Formula	Space group	System	Functional	Remark	Ionization potential [eV]
SnCaI4	P21, #4	(001)-oriented surface	ML-r²SCAN	-	6.37
Pd8Rb7FrF40	P212121, #19	(100)-oriented surface	ML-r²SCAN	-	7.80
Ag5AsS4	Cmc21, #36	(110)-oriented surface	ML-r2SCAN+rVV10	-	5.58
TmCsS2	R-3m, #166	(10-14)-oriented surface	ML-r2SCAN+rVV10	4f levels left out	4.49
MgTiO3	P-62m	(11-20) surface	ML-r2SCAN+U+rVV10	-	7.19
GaZnAsS	R3m, #160	(0001)-oriented surface	ML-r2SCAN+rVV10	-	5.29
defect spinel Ti3Zn2O8	-	(110)-oriented surface	ML-r²SCAN	-	7.69
Cd2SrCs3F9	P-3m1, #164	(01-13)-oriented surface	ML-r²SCAN	-	7.01
RhMoBiBa3O9	P63/mmc, #194	(0001)-oriented surface	ML-r²SCAN	-	3.29
C20H10F10	C2/m, #12	(11-1)-oriented surface	ML-r2SCAN+rVV10	-	6.78
CuCs2AsO4	P21/m, #11	(10-1)-oriented surface	ML-r2SCAN+rVV10	-	3.22
YOs2O4	C2/c	(20-1) surface	ML-r2SCAN+U+rVV10	-	4.34
Bi4Al2S9	P-3c1, #165	(0001)-oriented surface	ML-r2SCAN+rVV10	-	4.62
MoTiGd2O8	I-4, #82	(102)-oriented surface	ML-r2SCAN+rVV10	-	6.70
MnBa2Te3	Pnma, #62	(100)-oriented surface	ML-r²SCAN	-	4.52
GaCsP	C2/m, #12	(001)-oriented surface	ML-r2SCAN+rVV10	-	1.39
Ti2GaNi4Li5O12	C2, #5	(101)-oriented surface	ML-r²SCAN	-	4.88
Ag3PS4	I-42m, #121	(112)-oriented surface	ML-r2SCAN+rVV10	-	5.77
Sr2CuBi2O6	P21/c, #14	(20-1)-oriented surface	ML-r2SCAN+U	-	4.25
Al2CdAg2Se5	C2221, #20	(011)-oriented surface	ML-r²SCAN	-	5.90
ordered ZnSe0.75S0.25	Pmc21, #26	(230)-oriented surface	ML-r²SCAN	-	6.06
GaInCs2Te2Se2	Pc, #7	(010)-oriented surface	ML-r²SCAN	-	4.49
Zr2ZnMgO6	P-1, #2	(012)-oriented surface	ML-r²SCAN	-	6.78
TlSr3NbO6	R-3c	(11-20) surface	ML-r2SCAN+rVV10	-	3.59